Estimated by a model fitted to DFT

P-3m1 SiTe2(0001) on Pm-3m Sc3InN(100) was studied in ML-estimated r2SCAN+rVV10, where its work of separation W_sep equals 2.71 J/m². Within ML-estimated r2SCAN+rVV10, the rhombohedral YOF (0001)/rhombohedral SbI₃ (0001) interface is found to have a work of separation W_sep of 0.24 J/m². Within ML-estimated r2SCAN+rVV10, Cmcm V2B3(010) on I-42d AgGaSe2(101) (remark: this method failed a lab check: work of separation) is found to have a work of separation W_sep of 2.13 J/m². Within ML-estimated r2SCAN+rVV10, the cubic ErAuSn (110)/cubic BeS (110) interface is found to have a work of separation W_sep of 1.11 J/m². Within ML-estimated r2SCAN+rVV10, the C40 TaGe₂ (0001)/rhombohedral SrSn₂As₂ (0001) interface is found to have a work of separation W_sep of 1.18 J/m². the orthorhombic BaAg₂ (011)/SnSe (100) (Pnma) interface was studied in ML-estimated r2SCAN+rVV10 (remark: this method failed a lab check: work of separation), where its work of separation W_sep equals 0.87 J/m². Within ML-estimated r2SCAN+rVV10, the L12 VIr₃ (110)/C15 HfMo₂ (110) interface is found to have a work of separation W_sep of 6.41 J/m². Within ML-estimated r2SCAN+rVV10, the rhombohedral Pd₂₀Te₇ (112̄0)/rhombohedral NaLuS₂ (0001) interface (remark: this method failed a lab check: work of separation) is found to have a work of separation W_sep of 0.82 J/m². Within ML-estimated r2SCAN+rVV10, Pna21 BiInO3(010) on R-3m NaErS2(10-14) is found to have a work of separation W_sep of 0.87 J/m². Within ML-estimated r2SCAN+rVV10, Ce (001) deposited on Mg-terminated cubic perovskite-type KMgF₃ (001) (remark: this method failed a lab check: a work of adhesion's change between two substrates) is found to have a work of separation W_sep of 0.73 J/m². the orthorhombic Cu₂GeTe₃ (010)/cubic HfC (100) interface was studied in ML-estimated r2SCAN+rVV10, where its work of separation W_sep equals 0.94 J/m². Fm-3m Al(111) on P63/mmc GaS(0001) was studied in ML-estimated r2SCAN+rVV10 (remark: this method failed a lab check: work of separation), where its work of separation W_sep equals 0.32 J/m².